ML-r²SCAN gives Bi3Tc on amorphous HfO2 (remark: a learned potential made the glass; this method failed a lab check) an effective work function (EWF) of 4.33 eV.

ML-HSE06 predicts that Sr at the Ag position (Sr_Ag) in Ag2CdPbS4 (space group I-42m, No. 121) (remark: further charges may be stable) has a (+1/0) donor level above the valence band of 0.72 eV.